HfSnO3 in Amm2, (100)-oriented surface | ML-r2SCAN+rVV10 | surface energy per unit area: 1.04 J m-2
Nb3Pd in Pm-3n, (221)-oriented surface | ML-DFT-r2SCAN | surface energy per unit area: 2.49 J m-2
Cu2MgSiSe2S2 in Fmm2 | ML-DFT-r2SCAN | predicted VBM–CBM gap: 1.66 eV
nickel sulfate in Pnma | ML-HSE06, on the structure from r2SCAN+U | ε_∞: 2.97
Sr3FeSi3Ir2Se12 in P4mm | ML-r2SCAN+U (remark: without LO-TO splitting) | highest-frequency Γ mode without LO–TO splitting: 491 cm^-1
Cs6Ac2PaV2Se12 in P42_12 | ML-DFT-r2SCAN | total (electronic + ionic) dielectric constant: 12.0
CsAm(SO4)2 in P2_1/c | ML-DFT-HSE06 | predicted VBM–CBM gap: 3.63 eV
Ge8Te5Se5O6 in Cm | ML-DFT-HSE06 | predicted VBM–CBM gap: 1.68 eV
amorphous Ta0.64Ba0.21Zr0.15O2.11 | ML-DFT-r2SCAN (remark: a learned potential made the glass) | low-frequency dielectric constant: 17.7
In0.4375Al0.5625As/In0.875Ga0.125P on InP0.9375Sb0.0625(001) | ML-HSE06+SOC (remark: this method failed a lab check) | VBO (In0.4375Al0.5625As − In0.875Ga0.125P): 0.11 eV
Mg6Ti6Ag5Ir3 in I4/mmm | ML-DFT-r2SCAN | formation energy: -0.39 eV atom⁻¹
PbTiO3/LaScO3 heterostructure, (001) orientation, at the in-plane lattice constant of K0.5Na0.5TaO3 | an ML model of a dielectric-dependent hybrid+SOC (remark: this method failed a lab check) | CBO (LaScO3 − PbTiO3): 2.80 eV